PbFCl-type BaHCl (001)/SiO₂ (100) (P4₁2₁2) stack, lattice match 2
functional: ML-r²SCAN+rVV10 with HSE06 band edges
Ev(BaHCl) - Ev(SiO₂): 2.6 eV

LiMn₄Zr₈ [I4/mmm], (100) facet
functional: ML-DFT (r2SCAN)
γ_surf: 1.7 J m⁻²

Ag₂AlBO₄ [P4̄2m]
functional: ML-DFT (r2SCAN)
electron effective mass m*: 0.4 m_e

BaGe₂P₂ [Pbam]
functional: ML-DFT (r2SCAN)
remark: without LO-TO splitting
top zone-centre optical mode: 371 cm⁻¹

Mn₅Ga₂Al [I4/mmm], (107) facet
functional: ML-DFT (r2SCAN)
WF: 4.4 eV

S3GeO7 [P21/m]
functional: ML-hybrid DFT (HSE06)
clamped-ion dielectric permittivity ε(∞): 3.0

Ca₃Bi₂O₆ [I4/mmm], (110) facet
functional: ML-DFT (r2SCAN)
ionisation energy: 4.2 eV

CaNi₄O₈ [R3̄m]
functional: ML-r²SCAN+U
bulk modulus: 108 GPa

GaAs/AlSb₀.₆₈₇₅As₀.₃₁₂₅ heterojunction on a (001) GaAs₀.₅₆₂₅Sb₀.₄₃₇₅ substrate
functional: ML-HSE06 with spin–orbit coupling
remark: this method failed a lab check
Ec(AlAs₀.₃₁₂₅Sb₀.₆₈₇₅) - Ec(GaAs): 0.6 eV

Mn₃Ge₇ [Cmmm]
functional: ML-DFT (r2SCAN)
room-temperature resistivity: 94 μΩ·cm

CsZnCl₃ [Pm3̄m], (210) facet, from the bulk band edges
functional: ML-hybrid DFT (HSE06)
ionisation energy: 7.4 eV

C₁₃H₁₂O₂S₂ [P2₁], (102) facet, from the bulk band edges
functional: ML-hybrid DFT (HSE06)
ionisation energy: 5.8 eV

PaSr₂Sn [P6₃/mmc]
functional: ML-DFT (r2SCAN)
formation energy per atom: -0.3 eV/atom

Ga₁₁Mn₅ [Pm]
functional: ML-DFT (r2SCAN)
ħω_p: 2.7 eV

K₅(CN₂)₃ [Im3̄m], (110) facet
functional: ML-DFT (r2SCAN)
γ_surf: 0.3 J m⁻²

SrLaCu4 [R-3c]
functional: ML-DFT (r2SCAN)
room-temperature resistivity: 40 μΩ·cm